Properties predicted by machine learning for materials that may not exist (not simulated directly).

Calculations on the (121) surface of SrBe4O5 in Pnna (from the bulk band edges) with ML-HSE06 hybrid DFT yield an ionization potential of 7.1 eV.
With ML-r2SCAN meta-GGA, we obtain for a (130) slab of Li4GeO4 (lithium orthogermanate) in P42/n (from the bulk band edges) an ionization potential of 6.1 eV.
With ML-HSE06 hybrid DFT, we obtain for a GaGdCsSe2S2(11-20) slab in P63mc (from the bulk band edges) an ionization potential of 5.4 eV.
With ML-HSE06 hybrid DFT, we obtain for a Ba4NaSb3O(411) slab in I4/mcm (from the bulk band edges) an ionization potential of 3.0 eV.
With ML-r2SCAN+U, we obtain for a Pt2FeBa2O7(100) slab in P-421m (from the bulk band edges) an ionization potential of 4.2 eV.
Calculations on a Ba2SrP2O8(021) slab in C2/m (from the bulk band edges) with ML-HSE06 hybrid DFT yield an ionization potential of 6.0 eV.
With ML-r2SCAN meta-GGA, we obtain for a ZnCa3Ge2P8(111) slab in P2/m (from the bulk band edges) an ionization potential of 4.4 eV.
With ML-r2SCAN meta-GGA, we obtain for the (201) surface of Al7O9N in C2/m (from the bulk band edges) an ionization potential of 7.5 eV.
Calculations on a NbSnBaKO6(110) slab in F-43m (from the bulk band edges) with ML-r2SCAN+rVV10 yield an ionization potential of 7.0 eV.
Calculations on a MoTe2O6(001) slab in P21/c (from the bulk band edges) with ML-r2SCAN meta-GGA yield an ionization potential of 5.9 eV.
With ML-HSE06 hybrid DFT, we obtain for an AcSO5H(010) slab in P21/c (from the bulk band edges) an ionization potential of 8.3 eV.
With ML-r2SCAN meta-GGA, we obtain for a Ni4CuO5(401) slab in C2/m (from the bulk band edges) an ionization potential of 4.4 eV.